All values below are estimates from a machine-learned model of what the named method would give, not calculations or measurements. Some random noise has been added.

This section concerns one gold atom in place of a host Mo atom and a single Mo vacancy on neighbouring sites in ML MoSe2, whose neutral-pair binding energy (positive when the pair is more stable than its separate neutral parts) in ML-estimated HSE06 is 1.0 eV.
The predicted association energy for neutral pair from neutral constituents (positive means attraction) for interstitial Au next to interstitial W in cubic Y2O3 (Ia-3), using ML-estimated HSE06, is about 3.5 eV.
Going by ML-estimated r²SCAN+rVV10, the work of separation for the Sn (100)/MnP-type PtSi (111) boundary decorated with chlorine at a dose of 4.5e14 cm^-2 (remark: this method has passed no lab check, and failed one on pairs that react) should be 1.10 J/m^2.
When the Nb_i defect at the junction of ZrGe2 (C49) and Si (001) (remark: an idealized interface) is treated with ML-estimated r2SCAN, the dopant segregation energy (best interface site relative to the semiconductor interior, negative if the interface is preferred) is -1.3 eV.
What does ML-estimated HSE06 give for the binding energy (energy cost of separating the pair) for neutral defects of P on O's site next to interstitial Co in MgO (Fm-3m)? about 5.5 eV.
The ML-estimated r²SCAN+rVV10 functional places the work of separation for Pd (111)/Ti-terminated aluminium diboride-type TiB2 (0001) with sulfur at 7.2 atoms per nm² between film and substrate (remark: this method has passed no lab check, and failed one on pairs that react) at 1.7 J/m^2.
Within ML-estimated HSE06, the binding energy (neutral pair from neutral constituents, energy released on pairing) for a Se(O)-Naᵢ pair in rutile GeO₂ (P4₂/mnm) comes to 0.1 eV.
We consider the nitrogen-on-Si substitution at the Eu/SiGe (001) interface (remark: an idealized interface), for which the ML-estimated r2SCAN best-site segregation energy is about -4.9 eV.
For the silicon-on-Ge substitution in the interfacial region of Rh/Ge (001) (remark: an idealized interface), ML-estimated r2SCAN gives the energy of segregation (dopant at the optimal interface site minus dopant in the semiconductor) as about -0.60 eV.
Q: What is the ML-estimated r2SCAN interfacial dopant segregation energy for interstitial gold at the interface between Os (hcp) and Si (111) (remark: an idealized interface)? A: -1.51 eV.
Our ML-estimated r²SCAN+rVV10 estimate of the relaxed work of separation (impurity left on the energetically preferred surface) for the W (110)/X2 oxyorthosilicate-type Y2SiO5 (-111) interface with boron at 0.55 monolayer coverage (remark: this method failed a lab check: a work of adhesion's change between two substrates) is 1.88 J/m^2.
